# Neural-network predictions for real and hypothetical materials (not first-principles results)

When Zr3Cu2Pt4 [C2/m] is calculated with ML-r2SCAN, the imaginary part of the interband dielectric function at 1.25 eV is 27.

When monoclinic rubidium uranium cerium sulfide Rb3U2CeS6 [C2/m, no. 12] is calculated with ML-r²SCAN+rVV10, the N(E_F) including spin-orbit coupling is 0.20 per eV per atom.

When a film of pyrite-type CuS2 (110) on perovskite YScO3 (100) is calculated with ML-r²SCAN+rVV10 with HSE06 band edges (remark: this method failed a lab check), the p-SBH is 2.3 eV.

We ran ML-r2SCAN on monoclinic Sc2Mo2PN2 [C2/m, no. 12] and found that its Poisson's ratio is 0.28.

We ran ML-r²SCAN+SOC on tetragonal intermetallic CsK2Ga9 [I-4m2, no. 119] and found that its energy separation of the spin-split valence bands is 25.3 meV.

When Ag2SnBi4O9 [Pmn21] is calculated with ML-r2SCAN, the F_vib(100 K) is 44 meV/atom.

When tetragonal ZnCdSi2As4 [I-4, no. 82] is calculated with ML-r2SCAN, the F_vib(200 K) is 16 meV/atom.

When P42/nmc ZrO2(100) on F-43m AlSb(110) is calculated with ML-r²SCAN+rVV10, the minimum atom–atom distance between film and substrate is 1.7 angstrom.

We ran ML-r²SCAN+rVV10 shifted to the HSE06 gap on orthorhombic Sn2SiS6 [Ibam, no. 72] and found that its direct absorption edge (α = 1 μm⁻¹) is 2.9 eV.

We ran ML-r2SCAN on trigonal praseodymium palladium boride PrPd12B6 [P3, no. 143] and found that its resistivity–mean free path product (ρλ) is 22 ×10⁻¹⁶ Ω m².

We ran ML-r²SCAN+rVV10 on orthorhombic rubidium tribromide (RbBr3) [Pnma, no. 62] and found that its elastic constant C44 is 6 GPa.

When orthorhombic calcium rhodium arsenide CaRhAs2 [Pnma, no. 62] is calculated with ML-r2SCAN, the ρλ along the worst axis is 65 ×10⁻¹⁶ Ω m².

When tetragonal scandium iridium boride ScIr2B [I41/amd, no. 141] is calculated with ML-r2SCAN, the magnitude of the spin polarization at the Fermi level is 4 %.

When a neutral vacant oxygen site (VO) in tetragonal titanium niobium oxide Ti2NbO6 [P42/mnm, no. 136] is calculated with ML-r2SCAN, the vacancy-induced change in total magnetic moment is 1.25 Bohr magnetons.

When Na2Ba3Zr(PO4)4 [P-3] is calculated with ML-r²SCAN shifted to the HSE06 gap, the ideal solar cell efficiency for a 0.5 μm thick absorber with direct absorption only is 0 %.

We ran ML-r2SCAN on Ca6Ag3IrW2O18 [Amm2] and found that its asymptotic Curie temperature is -7 K.

We ran ML-r²SCAN with HSE06 band edges on magnesium-site zinc (ZnMg) in chalcopyrite MgSnP2 (in the growth limit that most favours this defect) (remark: further charges may be stable) and found that its energy of formation for net charge -1 with the electron chemical potential at the VBM is 3.0 eV.

When ScPt3 [Pm-3m] is calculated with ML-r2SCAN, the F_vib(298 K) is -32 meV/atom.

When Ga15RhON15 [Cm] is calculated with ML-r2SCAN, the volumetric mass density is 6.2 g/cm³.

When monoclinic calcium yttrium copper selenide CaYCuSe3 [P21/m, no. 11] is calculated with ML-r²SCAN+rVV10 shifted to the HSE06 gap, the ideal solar cell efficiency for a 0.5 μm thick absorber with direct absorption only is 13 %.

When orthorhombic Mg3Al3Cu3Pt2O13 [Immm, no. 71] is calculated with ML-r²SCAN+rVV10, the F_vib(298 K) is 53 meV/atom.

We ran ML-r2SCAN on TiAu6P [P4/mmm] and found that its energy of cohesion is 3.7 eV atom⁻¹.

We ran ML-r2SCAN on orthorhombic intermetallic ScNiSn [Pnma, no. 62] and found that its average sound velocity is 2.8 km s⁻¹.

When orthorhombic lanthanum gallium telluride LaGaTe3 [Ama2, no. 40] is calculated with ML-HSE06, the predicted band-gap energy (incl. SOC) is 1.0 eV.